Estimated by a model fitted to DFT

- zincblende zinc telluride, vacancy-assisted diffusion of substitutional Hf on Zn sites, q = 0: estimated r²SCAN migration barrier 1.48 eV
- In2O3 [Ia-3], Ta migration by the interstitial mechanism, bixbyite, charge +1: ML-HSE06 migration barrier 1.84 eV
- 4H-silicon carbide, vacancy-assisted diffusion of substitutional Zn on Si sites, q = 0: surrogate HSE06 migration barrier 5.08 eV
- cuprite cuprous oxide, C hopping between interstitial positions, q = +4: ML-predicted r²SCAN migration barrier 1.28 eV
- Si3N4 [P63/m], Zn migration by the interstitial mechanism, β-phase, charge +1: ML-predicted r²SCAN migration barrier 0.12 eV
- Sc2O3 [Ia-3], vanadium migration by the interstitial mechanism, bixbyite, charge +3: ML-HSE06 migration barrier 1.86 eV
- YF3 [Pnma], Ni migration by the interstitial mechanism, orthorhombic, charge +1: ML-estimated r²SCAN migration barrier 1.24 eV
- θ-alumina, Ge hopping between interstitial positions, q = +2: ML-r²SCAN migration barrier 0.86 eV
- orthorhombic nickel monosilicide, vacancy-assisted diffusion of substitutional K on Ni sites: ML-predicted r²SCAN migration barrier 2.69 eV
- wurtzite aluminum nitride, vacancy-assisted diffusion of substitutional Hf on Al sites, q = -2: ML-estimated r²SCAN migration barrier 2.7 eV
- ordered crystalline IGZO, Ti hopping between interstitial positions, q = +1: ML-estimated r²SCAN migration barrier 0.98 eV
- zincblende cadmium telluride, W hopping between interstitial positions, q = +3: ML-estimated HSE06 migration barrier 1.37 eV
- fcc silver, vacancy-assisted diffusion of substitutional Mg on Ag sites: ML-estimated r²SCAN migration barrier 0.59 eV
- zincblende gallium phosphide, Sb hopping between interstitial positions, q = +1: ML-r²SCAN migration barrier 0.92 eV
- wurtzite zinc oxide, In hopping between interstitial positions, q = +3: ML-estimated HSE06 migration barrier 1.04 eV
- fcc rhodium, vacancy-assisted diffusion of substitutional P on Rh sites: ML-predicted r²SCAN migration barrier 1.25 eV
- diamond-cubic carbon, vacancy-assisted diffusion of substitutional F on C sites, q = +1: ML-estimated r²SCAN migration barrier 5.61 eV
- tetragonal strontium titanate, Se hopping between interstitial positions, q = +2: ML-predicted r²SCAN migration barrier 1.09 eV
- rocksalt magnesium oxide, Mn hopping between interstitial positions, q = +1: estimated HSE06 migration barrier 0.48 eV
- HfO2 [Pca21], N migration by the interstitial mechanism, polar orthorhombic, charge +3: ML-HSE06 migration barrier 1 eV
- tetragonal zirconia, Al hopping between interstitial positions, q = +3: ML-r²SCAN migration barrier 2.06 eV
- rutile titanium dioxide, vacancy-assisted diffusion of substitutional Zn on Ti sites, q = -6: ML-HSE06 migration barrier 1.57 eV
- rocksalt zirconium nitride, vacancy-assisted diffusion of substitutional Pd on Zr sites: estimated r²SCAN migration barrier 3.19 eV
- rocksalt titanium nitride, vacancy-assisted diffusion of substitutional Lu on Ti sites: estimated r²SCAN migration barrier 4.34 eV